rhombohedral ordered BaTe0.5Se0.5 [R3m], N dopant on a Te site (NTe) by ML-r2SCAN+rVV10 with HSE06 band edges (remark: further charges may be stable) => acceptor ionization energy (-1/0) 1.5 eV
Pt alloyed with Bi (T = 850 K) by ML-r²SCAN => ΔG_seg at grain boundaries -0.7 eV
triclinic ordered CuGa0.5Al0.5Se1.5S0.5 [P1] by ML-HSE06 => predicted band gap Eg 2.0 eV
Ga in Pd at 900 K by ML-r²SCAN => ΔG_seg at grain boundaries -0.2 eV
4H-SiC covered by a-Zr0.9Al0.1O1.19N0.51 by ML-r2SCAN with hybrid band edges (remark: a learned potential made the glass; this method failed a lab check) => conduction-edge offset (Zr0.9Al0.1O1.19N0.51 relative to 4H-SiC) -0.3 eV
GaAs (100) covered by Ba by ML-r²SCAN => energy per unit interface area -2.4 J/m^2
RuPS [P21/c], interstitial H by ML-DD-RSH-CAM (remark: further charges may be stable) => (0/+1) charge transition level above the VBM 0.8 eV
hexagonal SnIn [P63/mmc], (10-10) surface plane by ML-RPBE => work function 3.8 eV